# ML estimates for real and hypothetical materials (not first-principles results)

* LiPuF6 in P-31c: ML-r²SCAN+U maximum local spin magnetic moment μ_spin within a sphere 2.66 μB
* La4VGa10Te10Pd in Pm: ML-DFT-r2SCAN maximum local spin magnetic moment μ_spin within a sphere 2.52 μB
* La4Al3Cr16SnO28 in Pmmm: ML-r²SCAN+U maximum local spin magnetic moment μ_spin within a sphere 2.92 μB
* Sr2CoRuO6 in Fm-3m: ML-DFT-r2SCAN maximum local spin magnetic moment μ_spin within a sphere 2.56 μB